Estimates, from a fitted model

Columns: ML-estimated highest optical phonon frequency [cm⁻¹]; ML-estimated formation energy [eV/at.]; ML-estimated average atomic volume [Å³]; ML-estimated bulk modulus [gigapascals]; ML-estimated heat conductivity [W/(cm K)]
CaY2CuO5: 698, -3.10, 12.9, 130, 0.030
CuBSe<sub>2</sub>: 606, -0.25, 17.0, 99, 0.057
potassium titanium oxide K<sub>4</sub>TiO<sub>4</sub>: 710, -2.33, 19.2, 39.0, 0.015
palladium sulfide Pd<sub>5</sub>S<sub>8</sub>: 444, -0.27, 19.3, 40.7, 0.23
tin aluminum sulfide Sn<sub>2</sub>Al<sub>2</sub>S<sub>5</sub>: 476, -0.92, 23, 30.4, 0.012
GdNi2BO5: 1193, -2.40, 10.3, 159, 0.038
sodium ruthenium carbide Na<sub>2</sub>RuC<sub>2</sub>: 1629, 0.12, 16.9, 51, 0.050
InOY<sub>3</sub>: 385, -1.60, 22, 88, 0.20
sodium copper chromium oxide NaCu<sub>2</sub>CrO<sub>4</sub>: 693, -1.58, 10.8, 105, 0.040
lanthanum tin iodide LaSnI: 173, -1.25, 34, 33.9, 0.08
calcium ruthenium rhenium oxide Ca<sub>2</sub>RuReO<sub>6</sub>: 727, -2.26, 11.5, 193, 0.037
chromium tin telluride CrSnTe<sub>3</sub>: 249, -0.31, 29, 33.2, 0.012
Cs3PtCl5: 306, -1.74, 35, 12.3, 0.0056
BaP<sub>2</sub>O<sub>4</sub>: 1075, -2.62, 16.6, 34.3, 0.025
CsNF6: 1191, -1.19, 16.6, 9.8, 0.009
MnCoH<sub>4</sub>NF<sub>6</sub>: 2173, -1.83, 10.0, 44.2, 0.016